compound; symmetry; system; method; remark; result
strontium manganese zinc phosphide (SrMnZnP); P4/nmm, no. 129; -; ML-r2SCAN+rVV10; -; formation energy from the elements -0.67 eV per atom
Se solute in Al at 400 K; -; -; ML-DFT (r2SCAN); -; ΔG_seg at grain boundaries -0.94 eV
Hf3P2Te; P63/mmc, no. 194; -; ML-DFT (r2SCAN); -; G 77 GPa
bismuth oxyselenide (Bi2O2Se); C2/c, no. 15; Se interstitial (Se_i), optimal growth conditions for forming the defect; ML-r2SCAN+rVV10 with HSE06 band edges; further charges may be stable; defect formation energy E^f for a mid-gap Fermi level 1.62 eV